Formula; Symmetry; Method; log-log slope of magnetic moment versus volume
orthorhombic Pd₃Rh₂V₃; Immm, orthorhombic; ML-r2SCAN; 2.9
monoclinic CoMnCaP₂; Cm, monoclinic; ML-r2SCAN; 1.3
tetragonal CoGa₂La₂; P4/mmm, tetragonal; ML-r2SCAN; 3.6
monoclinic TaCrSe₄; P2/m, monoclinic; ML-r²SCAN+rVV10; 0.2
rhombohedral SrAs₂FeO₆; R3, rhombohedral; ML-r²SCAN+U; 0.0
monoclinic ZrNiCa₂S₆; P2₁/c, monoclinic; ML-r²SCAN+U; 0.9
monoclinic In₂NiF₈; C2/m, monoclinic; ML-r2SCAN; 0.0
orthorhombic Au₈Ru₅IrGa₆Al₃; Immm, orthorhombic; ML-r2SCAN; 3.7
orthorhombic NiCuMn₂As₂S₈; Imma, orthorhombic; ML-r2SCAN; 0.7
tetragonal SnInMn₂; I-4m2, tetragonal; ML-r2SCAN; 0.6
monoclinic W₂VS₄; C2/c, monoclinic; ML-r2SCAN; 0.8
tetragonal NiIn₂F₆; P4₂/mnm, tetragonal; ML-r²SCAN+U; 0.0
Fe2LuF9; P-3m1; ML-r²SCAN+U; 0.0
monoclinic MnCaSi₂O₆; C2/c, monoclinic; ML-r²SCAN+U; 0.0
monoclinic LuNi₄O₈; C2/m, monoclinic; ML-r²SCAN+U; 0.6
tetragonal Ru₂CuCo; P4/mmm, tetragonal; ML-r2SCAN; 1.3
GaRuSbO6; P42nm; ML-r2SCAN; 0.3
triclinic CrSb₂Mo₃Rh₆; P-1, triclinic; ML-r2SCAN; 1.3
Zr4Mn6ZnCu; Pmm2; ML-r2SCAN; 1.2
tetragonal Zn₄NiMn₃; P4/mmm, tetragonal; ML-r2SCAN; 0.7
triclinic Ni₂Mn₁₃; P-1, triclinic; ML-r2SCAN; 0.7
tetragonal VSiAs; P4/nmm, tetragonal; ML-r2SCAN; 7.1
trigonal Ti₂CoBa₃O₉; P-3m1, trigonal; ML-r²SCAN+U; 1.1
tetragonal SnPtRhMn; I-4m2, tetragonal; ML-r2SCAN; 0.3
rhombohedral AlCr₃Y₂; R-3m, rhombohedral; ML-r2SCAN; 0.7
orthorhombic Ni₂CoCa₂; Amm2, orthorhombic; ML-r2SCAN; 0.8
orthorhombic Ni₂MnMg₂; Immm, orthorhombic; ML-r2SCAN; 0.5
monoclinic WCo₅; C2/m, monoclinic; ML-r2SCAN; 1.1
hexagonal Al₂CrZr₆; P-62m, hexagonal; ML-r2SCAN; 2.2
orthorhombic FeNi₃Te₁₂Ru₁₀; Cmmm, orthorhombic; ML-r2SCAN; 0.9
SrNi4Pt8; I4/mmm; ML-r2SCAN; 1.1